Machine-learning estimates, not calculations

Task: estimate the ML-r2SCAN+rVV10 result for BaWO4(112) [I41/a] deposited on Bi2O3(10-1) [P21/c].
Answer: ideal work of separation 0.45 J/m2

Q: What does ML-r2SCAN+rVV10 give for CoGe2(110) [Cmce] deposited on CuAlSe2(110) [I-42d] (remark: this method failed a lab check: work of separation)?
A: The ideal work of separation is 1.07 J/m2.

Task: estimate the ML-r2SCAN+rVV10 result for P63/mmc V2AlC(0001) on Fm-3m PbSe(110) (remark: this method failed a lab check: work of separation).
Answer: ideal work of separation 2.5 J/m2

Q: What does ML-r2SCAN+rVV10 give for Pm-3m PrCd(110) on Pm-3m ScPd3(100)?
A: The ideal work of separation is 3.14 J/m2.

Task: estimate the ML-r2SCAN+rVV10 result for Pm-3m Cu3Au(100) on P4/mmm MnPd(001).
Answer: ideal work of separation 3.16 J/m2

Q: What does ML-r2SCAN+rVV10 give for RuB2(001) [Pmmn] deposited on Hf2Si(001) [I4/mcm]?
A: The ideal work of separation is 4.72 J/m2.

Q: What does ML-r2SCAN+rVV10 give for Ir4Si5(100) [P21/m] deposited on PtSn(10-10) [P63/mmc]?
A: The ideal work of separation is 1.94 J/m2.

Q: What does ML-r2SCAN+rVV10 give for YIr2(110) [Fd-3m] deposited on Ti3B4(001) [Immm]?
A: The ideal work of separation is 4.34 J/m2.

Q: What does ML-r2SCAN+rVV10 give for I41md TaP(101) on Pmn21 WTe2(001)?
A: The ideal work of separation is 0.66 J/m2.

Task: estimate the ML-r2SCAN+rVV10 result for Ccce AuSn4(010) on P4/mmm MnPt(101).
Answer: ideal work of separation 1.94 J/m2

Q: What does ML-r2SCAN+rVV10 give for Pm-3m LaPb3(100) on I41md NbAs(103)?
A: The ideal work of separation is 1.65 J/m2.

Task: estimate the ML-r2SCAN+rVV10 result for BaS(100) [Fm-3m] deposited on ZnGa2S4(100) [I-4].
Answer: ideal work of separation 0.26 J/m2